Estimates from a network trained on simulations for known or invented materials

Sm(OH)2Br in #62 / ML-r²SCAN / Young's modulus E: 62 GPa
Th3CdAs2 in #63 / ML-r²SCAN / Young's modulus E: 94 GPa
Tb3AsS in #62 / ML-r²SCAN / Young's modulus E: 118 GPa
Y3O8 in Cmmm / ML-r²SCAN / Young's modulus E: 122 GPa
Nb6Co25Au9 in #12 / ML-r²SCAN / Young's modulus E: 193 GPa
Ba3Ta2V15O40 in #2 / ML-r2SCAN+U / Young's modulus E: 108 GPa
RaNa2Ca5Hg10 in #81 / ML-r²SCAN / Young's modulus E: 33 GPa
Mg3Ga5 in Pnma / ML-r2SCAN+rVV10 / Young's modulus E: 61 GPa
RbNbO3 in Fd-3m / ML-r2SCAN+rVV10 / Young's modulus E: 193 GPa
YAsTeS3 in #2 / ML-r2SCAN+rVV10 / Young's modulus E: 29 GPa
Te2Mo9PbO24 in R3m / ML-r2SCAN+U+rVV10 / Young's modulus E: 97 GPa
Ca2ThB5C5 in #127 / ML-r2SCAN+rVV10 / Young's modulus E: 274 GPa
AgCeSbS4 in Imma / ML-r²SCAN / Young's modulus E: 45 GPa
ScGaO3 in #167 / ML-r2SCAN+rVV10 / Young's modulus E: 234 GPa
GdPb2O5 in #55 / ML-r2SCAN+U / Young's modulus E: 126 GPa
Ba8Sr2Ca4Hg4O3 in #20 / ML-r2SCAN+rVV10 / Young's modulus E: 36 GPa